A fitted model's guesses for possibly hypothetical materials (not first-principles results).

Si<sub>0.66</sub>Ti<sub>0.26</sub>Sc<sub>0.08</sub>O<sub>1.52</sub>N<sub>0.29</sub> glass by an ML model of a learned potential => mass per unit volume 2.80 g cm⁻³
BiCo5 [C2/m], (20-1) surface by ML-r2SCAN => r2SCAN-calculated hydrogen adsorption energy ΔE_H -0.25 eV
Cu<sub>2</sub>ZnSiSe<sub>2</sub>S<sub>2</sub> [C2], lithium incorporated on the zinc sublattice, at the allowed chemical potentials that minimize its formation energy by ML-r²SCAN with HSE06 band edges (remark: further charges may be stable) => defect formation energy E^f for a mid-gap Fermi level -0.21 eV
FePd6P [R3] by ML-r2SCAN => plasma energy 2.83 eV
Sc<sub>2</sub>O<sub>3</sub> [Pccn], native oxygen interstitial by ML-HSE06 (remark: further charges may be stable) => acceptor level (-1/0) above E<sub>v</sub> 2.32 eV
SiO<sub>2</sub>–GeO<sub>2</sub>–ZnO glass (54 mol% SiO<sub>2</sub>, 33 mol% GeO<sub>2</sub>, 13 mol% ZnO) by ML-r²SCAN+rVV10 (remark: a learned potential made the glass) => formation energy relative to the pure elements -2.40 eV/atom
Hf3P2S3 [P2/m], (102) surface by ML-r²SCAN+rVV10 => E<sub>vac</sub> − E<sub>F</sub> 4.86 eV
Cr<sub>2</sub>AlC (0001)/SrSe (100) contact by ML-r²SCAN+rVV10 with HSE06 band edges (remark: this method failed a lab check) => Schottky barrier Φ<sub>n</sub> 0.23 eV
CaPbO<sub>3</sub> [P2<sub>1</sub>/c], hydrogen in an interstitial position by an ML model of the study of a defect (r²SCAN, against HSE06's band edges) (remark: further charges may be stable) => formation energy of the defect with the Fermi level at mid-gap, under growth conditions that favour it -0.18 eV
Au (001) on a scheelite-type BaWO<sub>4</sub> (101) substrate by ML-r²SCAN+rVV10 (remark: this method failed a lab check) => work of interfacial separation per unit area 0.48 J/m^2
SnO<sub>2</sub>–In<sub>2</sub>O<sub>3</sub>–WO<sub>3</sub>–Al<sub>2</sub>O<sub>3</sub> glass (45.4 mol% SnO<sub>2</sub>, 16 mol% In<sub>2</sub>O<sub>3</sub>, 31.9 mol% WO<sub>3</sub>, 6.7 mol% Al<sub>2</sub>O<sub>3</sub>) by ML-r²SCAN+rVV10 (remark: a learned potential made the glass) => density (d) 6.40 g cm⁻³
BaAl<sub>4</sub>Se<sub>7</sub> [Pnma], native selenium interstitial by ML-r²SCAN with HSE06 band edges (remark: further charges may be stable) => acceptor level (-1/0) above E<sub>v</sub> 2.10 eV
RbYSiS<sub>4</sub> [P2<sub>1</sub>], for T = 300 K by ML-r²SCAN+rVV10 => k<sub>L</sub> (no isotope scattering) 1.13 W/m·K
YAl<sub>3</sub>O<sub>6</sub> [C2/c], (110) surface, from the bulk band edges by ML-r2SCAN => E<sub>vac</sub> − E<sub>VBM</sub> 7.65 eV
junction between β-Al<sub>0.5</sub>In<sub>0.25</sub>Ga<sub>1.25</sub>O<sub>3</sub> and β-Al<sub>1.25</sub>In<sub>0.5</sub>Ga<sub>0.25</sub>O<sub>3</sub> grown on β-Al<sub>0.25</sub>Ga<sub>1.75</sub>O<sub>3</sub>(010) by an ML model of a dielectric-dependent hybrid with spin–orbit coupling (remark: this method failed a lab check) => valence-band edge of the first layer above that of the second layer 0.24 eV
Td-WTe<sub>2</sub> contact to PbI<sub>2</sub> monolayer by ML-r²SCAN+rVV10 with HSE06 band edges (remark: this method failed a lab check) => Schottky barrier Φ<sub>n</sub> 0.41 eV
SrCd<sub>3</sub>Tc<sub>8</sub>O<sub>32</sub> [P-3m1] by ML-r2SCAN => bulk modulus 20.1 GPa
CsSnS<sub>2</sub> [C2/c] by ML-r²SCAN+rVV10 => electron band mass 0.88 m₀
Cs<sub>2</sub>W<sub>2</sub>Br<sub>7</sub> [P1] by ML-r²SCAN+U+rVV10 => valence-band hole effective mass 8.7 m₀
Au2GeTe [R-3m] by ML-r2SCAN => elastic shear modulus 18.2 GPa
La<sub>5</sub>Ti<sub>2</sub>O<sub>12</sub> [C2/m] by ML-r2SCAN (remark: without LO-TO splitting) => highest phonon wavenumber at q = 0 (without LO–TO splitting) 644 1/cm
Ir [Fm-3m], dilute-limit Ba incorporation by ML-r2SCAN => enthalpy of solution from the pure element 5.51 eV
Ba<sub>2</sub>CuO<sub>2</sub>Cl [R-3m] by ML-r2SCAN (remark: without LO-TO splitting) => highest phonon wavenumber at q = 0 (without LO–TO splitting) 647 1/cm
Hf<sub>4</sub>ReCu<sub>3</sub> [Pmmm], (121) surface by ML-PBEsol => surface energy γ 2.10 J/m^2